The following values are all machine-learning estimates of the named functional's results, rather than calculations or measurements. Some random noise has been added.

The ML-hybrid DFT (HSE06) result for the binding energy (positive if they attract) (between neutral defects) of a pair made of a S dopant on a Ge site and a Fe interstitial in zinc blende Si₀.₅Ge₀.₅ (an ordered alloy) is about 1.52 eV.
Question: For Ni replacing Ge next to Ag in an interstitial position in zinc-blende Si₀.₅Ge₀.₅ (an ordered alloy), what is the binding energy of the complex for neutral defects (> 0 is attractive) in ML-hybrid DFT (HSE06)? Answer: 1.8 eV.
ML-hybrid DFT (HSE06) E_bind (neutral defects, energy released on pairing) for a N–Au defect pair (N_i–Au_i) in hexagonal lanthanum(III) oxide: 1.7 eV.
For the Ta(110)-on-corundum-structured Al₂O₃(112̄0) interface carrying a sheet density of 9.8e14 nitrogen atoms per cm² (remark: not checked against measurements), the relaxed separation energy per unit area expected from ML-DFT (r2SCAN) is about 1.71 J/m2.
The work of separation obtained with ML-r2SCAN+rVV10 for the interface between Rh(111) and O-terminated PtCoO₂(0001) containing chlorine at 4.2 atoms per nm² (remark: this method has passed no lab check, and failed one on pairs that react) is 0.36 J/m2.
Note on N on a lattice site adjacent to Ta on a lattice site in diamond-cubic germanium: association energy for neutral defects (> 0 is attractive) with ML-hybrid DFT (HSE06) is 2.3 eV.
The predicted overall cluster binding energy (all species neutral, positive when more stable than the fully separated parts) for the dopant-decorated vacancy P2Al2V in diamond-cubic Ge, using ML-hybrid DFT (HSE06), is about 3.9 eV.
For a film of Au(111) on RuO₂(100) with 10.3 zirconium atoms per square nanometre at the interface (remark: not checked against measurements), we find the ML-DFT (r2SCAN) interfacial work of separation (both surfaces relaxed, impurity retained by the one that binds it more strongly) to be 1.19 J/m2.
[ML-r2SCAN+rVV10] The interfacial work of separation (both surfaces relaxed, impurity retained by the one that binds it more strongly) for the Pd(111)/Ta₂C(011̄2) stack with a sheet density of 5.5e14 phosphorus atoms per cm² between the layers (remark: this method has passed no lab check, and failed one on pairs that react) is about 3.57 J/m2.
When the W_Si–F_i complex in zinc-blende GeSi (ordered alloy structure) is treated with ML-hybrid DFT (HSE06), the binding energy of the complex (neutral pair from neutral constituents, positive means attraction) is 1.4 eV.
For the Ag(111)/PdCoO₂(011̄2) boundary decorated with 1/4 ML of hydrogen (remark: not checked against measurements), the relaxed separation energy per unit area expected from ML-DFT (r2SCAN) is about 1.1 J/m2.
The ML-DFT (r2SCAN) dopant segregation energy for the tungsten interstitial at the interface of Si(110) with an overlayer of WGe₂ (remark: an idealized interface) is -1.6 eV.
Note that the ML-hybrid DFT (HSE06) binding energy of the complex (isolated defects minus complex) for neutral pair from neutral constituents for C on B's site next to Sb on N's site in h-BN (P63/mmc) is about 0.99 eV.
The ML-hybrid DFT (HSE06) value of the pairing energy (positive = bound) for neutral defects for the La_{Ge}–Li_{Ge} center in zinc-blende Si0.5Ge0.5 (F-43m, cubic, atomically ordered alloy) is 2.3 eV.
For a system consisting of the P-N pair (P_Ge–Nᵢ) in zinc-blende SiGe (compositionally ordered alloy), the ML-hybrid DFT (HSE06) binding energy (positive if they attract) (between neutral defects) is 1.6 eV.
With ML-hybrid DFT (HSE06), the pairing energy for neutral defects (energy cost of separating the pair) for the nitrogen–manganese complex (N<sub>Si</sub>–Mn<sub>Ge</sub>) in zinc-blende Si<sub>0.5</sub>Ge<sub>0.5</sub> (atomically ordered alloy) is about 2.4 eV.
This section concerns a cluster of three Se substituted next to a vacancy in silicon after capturing one vanadium atom in an interstitial position, whose attachment energy (one extra neutral interstitial joining a neutral cluster, positive if bound) in ML-hybrid DFT (HSE06) is about 1.3 eV.
ML-DFT (r2SCAN) puts the segregation energy (energy change on moving the dopant from inside the semiconductor to its most stable interface site) for a substitutional nitrogen atom at the junction of HfGe and Si(111) (remark: an idealized interface) at about -3.8 eV.
